Task: estimate the ML-r2SCAN+rVV10 result for SnWO₄(010) [Pnna] on a P₂O₅(100) [Pnma] substrate (remark: this method failed a lab check).
Answer: work of separation 0.17 J/m2

Task: estimate the ML-r2SCAN+rVV10 result for LaN(100) [Fm3̄m] on a K₂PtCl₆(100) [Fm3̄m] substrate (remark: this method failed a lab check).
Answer: work of separation 0.32 J/m2

Q: What does ML-r2SCAN+rVV10 give for I-4 Cu2ZnSnS4(100) on P-1 HfZrO4(110) [baddeleyite (110)] (remark: this method failed a lab check)?
A: The work of separation is 0.79 J/m2.

Task: estimate the ML-r2SCAN+rVV10 result for SiS₂(010) [Ibam] on a CaTiO₃(010) [Pnma] substrate (remark: this method failed a lab check).
Answer: work of separation 0.39 J/m2

Q: What does ML-r2SCAN+rVV10 give for Pm-3m SrTiO3(100) on Fm-3m BaSe(100) (remark: this method failed a lab check)?
A: The work of separation is 0.75 J/m2.

Q: What does ML-r2SCAN+rVV10 give for GaSb(110) [F4̄3m] on a BaSrTi₂O₆(100) [I4mm] [perovskite (110)] substrate (remark: this method failed a lab check)?
A: The work of separation is 0.72 J/m2.

Task: estimate the ML-r2SCAN+rVV10 result for BaS(100) [Fm3̄m] on a SiO₂(101̄0) [P3₂21] substrate (remark: this method failed a lab check).
Answer: work of separation 1.55 J/m2

Q: What does ML-r2SCAN+rVV10 give for TiN(100) [Fm3̄m] on a MgB₂(101̄0) [P6/mmm] substrate, fit 4 (remark: this method failed a lab check)?
A: The work of separation is 2.51 J/m2.